Approximate values from a learned model for known or invented materials (not simulated directly):

compound, space group, method, estimated band-gap energy [eV]
ZnLa2O4, Pccn, ML-HSE06, 3.86